## Al0.125Ga0.875As/ZnS on GaP0.875Sb0.125(001)
ML-HSE06+SOC results
remark: this method failed a lab check
VBM of the first layer relative to the second layer: 1.55 eV

## In0.625Ga0.375As0.5625P0.4375/In0.25Al0.75As0.875Sb0.125 heterojunction, pseudomorphic on In0.25Al0.75As(001)
ML-HSE06+SOC results
remark: this method failed a lab check
VBM of the first layer relative to the second layer: 0.02 eV